Values estimated by a neural network for materials that may not exist (not first-principles results).

Q: What does ML-r2SCAN+U give for SrCd₃(CO₃)₄ (R3, No. 146)?
A: The shear elastic modulus is 26.3 GPa.